Properties predicted by machine learning for materials that may not exist (not simulated directly)

[ML-r²SCAN] IrPt/a-HfSiO₄ stack, with 7 interfacial O atoms per nm² (remark: a learned potential made the glass): unrelaxed work of adhesion = 0.98 J/m2
[ML-r²SCAN+rVV10 with HSE06 band edges] BaB₂Se₆(001) (Cmce) on a CdSnP₂(110) (I4̄2d) substrate: band offset VBM(BaB₂Se₆) − VBM(CdSnP₂) = -0.58 eV
[ML-r²SCAN+rVV10 with HSE06 band edges] I4/mmm WSi2(101) on R-3m Cs2O(0001) (remark: this method failed a lab check): electron Schottky barrier = 1.75 eV
[ML-r²SCAN+rVV10 with HSE06 band edges] ScSbSe₃ (Pnma, orthorhombic), Se-on-Sb antisite (Se(Sb)), in the growth that favours it most (remark: further charges may be stable): formation energy ΔEf with the Fermi level at the center of the bandgap = 1.00 eV
[ML-r²SCAN] Si in Pd at 750 K: free energy of grain boundary segregation = -0.92 eV
[ML-HSE06 with spin–orbit coupling] AlSb/InP₀.₈₁₂₅As₀.₁₈₇₅ heterojunction, pseudomorphic on InP(110) (remark: this method failed a lab check): band offset CBM(InAs₀.₁₈₇₅P₀.₈₁₂₅) − CBM(AlSb) = -0.51 eV
[ML-r²SCAN+rVV10 with HSE06 band edges] SrMg(111) (Pm3̄m) on top of HfZrO₄(101) (P1̄) [baddeleyite (-101)] (remark: this method failed a lab check): electron Schottky barrier = 0.65 eV
[ML-HSE] ordered Ga₀.₂₅Al₀.₇₅N (Pm, monoclinic), Mg on the Ga site (Mg(Ga)) (remark: further charges may be stable): (0/-) acceptor level above the valence band = 0.64 eV
[ML-r²SCAN with HSE06 band edges] MoB contact to 3C-SiC(100) (remark: this method failed a lab check): electron Schottky barrier = 0.64 eV
[ML-GGA-PBEsol] Fe₇V (I4/mmm, tetragonal): bulk resistivity at room temperature = 23.0 micro-ohm cm
[ML-HSE] La₇GePbSe₂S₄ (Cmm2, orthorhombic): predicted band gap Eg = 0.00 eV
[ML-r²SCAN+rVV10 with HSE06 band edges] CuAlS₂(103) (I4̄2d) on a RbYS₂(112̄0) (R3̄m) substrate: band offset VBM(CuAlS₂) − VBM(RbYS₂) = 0.56 eV